Machine-learning estimates for real and hypothetical materials

| compound | symmetry | functional | result |
|---|---|---|---|
| Rh$_3$GeC | #221 | ML-r2SCAN | Drude plasma energy ħΩ_p 3.9 eV |
| Ga6InB5 | C2 | ML-r2SCAN | Drude plasma energy ħΩ_p 4.9 eV |
| V$_9$GaGeSi | #25 | ML-r2SCAN | Drude plasma energy ħΩ_p 2.7 eV |
| Pd2Ge | Pnma | ML-r2SCAN | Drude plasma energy ħΩ_p 4.3 eV |
| Sr$_2$Rh$_2$Zn | #71 | ML-r2SCAN | Drude plasma energy ħΩ_p 3.8 eV |
| Pt$_5$Rh$_2$Cu$_2$ | #71 | ML-r2SCAN | Drude plasma energy ħΩ_p 4.6 eV |
| Y$_2$Sc$_2$CoCu$_3$ | #39 | ML-r2SCAN | Drude plasma energy ħΩ_p 2.5 eV |
| Hf$_5$Si$_3$N | #193 | ML-r2SCAN, from the Fermi surface | average plasma frequency ω$_p$ 2.8 eV |
| Ba$_4$GeBr$_3$ | #13 | ML-r2SCAN+rVV10 | Drude plasma energy ħΩ_p 2.5 eV |
| Ba2RhBiN | P21/m | ML-r2SCAN | Drude plasma energy ħΩ_p 3.0 eV |
| Ti6RuZn5 | R3 | ML-r2SCAN | Drude plasma energy ħΩ_p 1.4 eV |
| Mg$_3$PdCu$_2$In$_3$ | #189 | ML-r2SCAN | Drude plasma energy ħΩ_p 5.8 eV |